Estimated by a model fitted to DFT

ML-estimated r²SCAN+rVV10 predicts that TaSe$_3$(001) (P2$_1$/m) on GaGeTe(0001) (R$\bar{3}$m) (remark: this method failed a lab check: work of separation) has an ideal work of separation (W$_{sep}$) of 0.28 J/m2. ML-estimated r²SCAN+rVV10 predicts that a film of Sc(0001) on Al-terminated AlB$_2$(0001) (remark: this method has passed no lab check, and failed one on pairs that react) has a separation work of 3.15 J/m2. ML-estimated r²SCAN+rVV10 gives YSi$_2$(10$\bar{1}$1) (P6/mmm) on BaO(100) (Fm$\bar{3}$m) (remark: this method failed a lab check: work of separation) an ideal work of separation (W$_{sep}$) of 0.9 J/m2. ML-estimated r²SCAN+rVV10 gives SrNbO$_3$(010) (Pnma) on CsBr(100) (Pm$\bar{3}$m) (remark: this method failed a lab check: work of separation) an ideal work of separation (W$_{sep}$) of 0.52 J/m2.